These calculated values have been blurred a little, so none is exact.

Estimated conduction offset (film less substrate) for R-3m Bi2Te3(0001) on Pnma MoO3(100) (approximate r²SCAN+rVV10 with HSE06 band edges): about -0.3 eV.
For the conduction offset (film less substrate) for Sr3As4(010) with a Bi2Se3O10(110) overlayer, the approximate r²SCAN+rVV10 with HSE06 band edges value is -0.29 eV.
What does approximate r²SCAN+rVV10 with HSE06 band edges give for the conduction offset (film less substrate) of MoSe2(0001) with a LaGaO3(110) overlayer? 1.98 eV.
The conduction offset (film less substrate) for hexagonal CdSe(10-10) with a SrCl2(111) overlayer, according to approximate r²SCAN+rVV10 with HSE06 band edges, is about 2.83 eV.
Property: conduction offset (film less substrate); system: Lu2O3(100) with a HfO2(001) (Pbca) overlayer; approximate r²SCAN+rVV10 with HSE06 band edges value: -0.63 eV.
In approximate r²SCAN+rVV10 with HSE06 band edges, the conduction offset (film less substrate) associated with SiC2N4(110) with a trigonal Si3N4(10-10) overlayer is 0.43 eV.
At the approximate r²SCAN+rVV10 with HSE06 band edges level, the conduction offset (film less substrate) for P-421m BaSe3(100) on P42/ncm AuBr(001) is -0.43 eV.
Note that the approximate r²SCAN+rVV10 with HSE06 band edges conduction offset (film less substrate) for F-43m BeTe(110) on Cmce LaOS(111) is -1.0 eV.
Approximate r²SCAN+rVV10 with HSE06 band edges | P42/mnm TiO2(100) on Pca21 Bi2MoO6(110) | conduction offset (film less substrate) | about -0.6 eV
As for Ca2Si(100) with a NaTlO2(10-14) overlayer, the conduction offset (film less substrate) with approximate r²SCAN+rVV10 with HSE06 band edges comes out at -0.81 eV.
Turning to Imma Zn2SnO4(001) [spinel (100)] on P42/mnm GeO2(110), the approximate r²SCAN+rVV10 with HSE06 band edges conduction offset (film less substrate) amounts to -0.50 eV.
Applied to BiGaO3(100) with a ZnP2(001) overlayer, approximate r²SCAN+rVV10 with HSE06 band edges gives the conduction offset (film less substrate) as about 0.99 eV.
Approximate r²SCAN+rVV10 with HSE06 band edges conduction offset (film less substrate) for MgCN2(01-12) with a Na4OI2(001) overlayer: about 0.0 eV.
This section concerns K3AuO(110) with a RuTe2(110) overlayer, whose conduction offset (film less substrate) in approximate r²SCAN+rVV10 with HSE06 band edges is about -0.42 eV.
Approximate r²SCAN+rVV10 with HSE06 band edges predicts the conduction offset (film less substrate) for SnO(001) with a TiCoSb(100) overlayer to be about 0.67 eV.
